Cd3O2Se in Cc, (010) surface by ML-DFT-r2SCAN -> E_vac − E_VBM 5.98 eV
zirconia(310) surface in I4/m by ML-DFT-r2SCAN -> E_vac − E_VBM 7.03 eV